Approximate values from a learned model for materials that may not exist.

ML-r2SCAN+U run on SrBe2Fe3Si3O12 [Fmm2, No. 42] finished: estimated band gap E_g = 2.97 eV
ML-r²SCAN run on NpO(VO4) [C2/m, No. 12] finished: estimated band gap E_g = 0.86 eV
ML-r²SCAN run on MgZrPd2Sb2 [P-3m1, No. 164] finished: estimated band gap E_g = 0.00 eV
ML-r2SCAN+rVV10 run on Mn3VS4 [R-3m, No. 166] finished: estimated band gap E_g = 1.15 eV